## ML GaSe in contact with NiAl (110)
ML-r2SCAN+rVV10 results
work per unit area to rigidly separate the interface: 0.32 J/m^2

## Bi<sub>2</sub>OTe<sub>2</sub> (Imma), Bi–Te antisite pair, charge: 0
ML-r2SCAN+rVV10 results
total energy change on exchanging the positions of two nearby atoms: 1.71 eV

## ω-titanium, dilute Sb impurity
ML-DFT-r2SCAN results
dissolution energy from the elemental solute: -1.33 eV

## W with Ga in solid solution (900 K)
ML-DFT-r2SCAN results
GB segregation free energy: -0.97 eV